Surrogate-model predictions for real and hypothetical materials (not first-principles results).

ML-r2SCAN+rVV10 gives rhodium (111) on top of N-terminated ε-TaN-structured tantalum nitride (11−21) (remark: this method failed a lab check) a work of interfacial separation per unit area of 3.50 J/m2.

ML-r2SCAN+rVV10 predicts that a PdCu3 (110) (Pm-3m)/strontium zirconate (010) (Pnma) stack (remark: this method failed a lab check) has an interface separation energy of 1.57 J/m2.

ML-DFT-HSE06 predicts that F_S in CuGeAsS [R3m] (remark: further charges may be stable) has a (+/0) charge transition level above the VBM of 0.35 eV.

ML-DFT-r2SCAN predicts that amorphous tantalum gallium strontium oxide (Ga/(Ta+Ga+Sr) = 0.37, Sr/(Ta+Ga+Sr) = 0.11) (remark: a learned potential made the glass) has a ΔE_form of -2.79 eV atom⁻¹.

ML-DFT-r2SCAN predicts that Zn4Ti10O23F2 [P1] has a high-frequency dielectric constant of 5.00.

ML-DFT-HSE06 predicts that LaSbO3 [Pnma] has a predicted E_gap of 3.49 eV.

ML-DFT-r2SCAN gives the (115) surface of Nb3Tc [P4/mmm] a surface formation energy of 2.81 J/m2.

ML-r2SCAN, quasi-harmonic to first order gives Mg2Ge (magnesium germanide) [Fm-3m] a mean linear thermal expansion coefficient at 300 K from r2SCAN of 14.8 ×10⁻⁶ K⁻¹.

ML-r2SCAN+rVV10 predicts that AgMg2GaSe4 [I-42m] has a predicted E_gap of 1.99 eV.

ML-r2SCAN with HSE06 band edges predicts that Zr_La in LaScO3 (lanthanum scandate) [Pnma] (remark: further charges may be stable) has a (+/0) charge transition level above the VBM of 4.97 eV.

ML-r2SCAN+rVV10 predicts that a tantalum (110) (Im-3m)/PrHg (110) (Pm-3m) stack (remark: this method failed a lab check) has an interface separation energy of 2.80 J/m2.

an ML model of the study of a defect (r2SCAN+rVV10, against HSE06's band edges) predicts that Al_Ge in Ge2SiSe6 [C2/c] (remark: further charges may be stable) has a defect formation energy (DFE) with EF at the center of the band gap, under defect-favoring growth conditions of 0.09 eV.

ML-DFT-HSE06 predicts that Sb on Cd's site in CdSbS2 [Pna21] (remark: further charges may be stable) has a (+/0) charge transition level above the VBM of 1.00 eV.

ML-HSEsol predicts that Pb15CrTe16 [Im-3m] has a predicted E_gap of 0.00 eV.

ML-DFT-r2SCAN predicts that neutral V_In in Mg5In4 [I4/mmm] (In-rich) has a formation energy of 0.39 eV.

ML-r2SCAN+rVV10 predicts that a KErS2 (0001) (R-3m)/silver gallium telluride (110) (I-42d) stack (remark: this method failed a lab check) has an interface separation energy of 0.24 J/m2.

ML-DFT-r2SCAN predicts that Cs2TlBiSb2S6 [P-1] has a shear modulus of 7.7 GPa.

ML-r2SCAN+rVV10 gives the (001) facet of Be2Cu4Sn2SeS7 [I-4] a surface formation energy of 0.71 J/m2.

ML-r2SCAN with HSE06's shift gives amorphous Fe38Si36Sn26 oxide (remark: a learned potential made the glass; this method failed a lab check) a predicted Tauc gap energy ET of 3.90 eV.

ML-DFT-r2SCAN gives Ta2Au [P4/nmm] an ωp of 4.68 eV.

ML-r2SCAN with HSE06 band edges predicts that Ir_B in Ba3(BO3)As [P63/mmc] (remark: further charges may be stable) has a (0/−) charge transition level above the VBM of 1.23 eV.

ML-DFT-r2SCAN gives the (109) facet of CoNiRh [I4mm] a workfunction of 4.95 eV.

ML-r2SCAN+rVV10 predicts that a copper gallium sulfide (103) (I-42d)/titanium disilicide (111) (Fddd) stack (remark: this method failed a lab check) has an interface separation energy of 1.43 J/m2.

ML-DFT-r2SCAN gives Ba3Ca3Sn2H4Pd [Amm2] a static k value of 21.9.